Surrogate-model predictions

Task: estimate the estimated r2SCAN result for He migration by the interstitial mechanism in Ga2O3 in C2/m (β-phase, charge 0).
Answer: migration barrier 0.52 eV

Q: What does ML-HSE06 give for C on O's site next to Nb on Ti's site in anatase TiO2 in I41/amd (remark: shallow levels aren't counted)?
A: The (5+/3+) CTL above the VBM is 2.98 eV.

Task: estimate the surrogate HSE06 result for Ge_Al-Mnᵢ in wurtzite AlN in P6₃mc.
Answer: binding energy (neutral defects, positive means attraction) 1.12 eV

Q: What does ML-predicted r2SCAN give for diffusion of interstitial C in GeO₂ in P3₁21 (α-quartz, charge state -2)?
A: The migration barrier is 1.75 eV.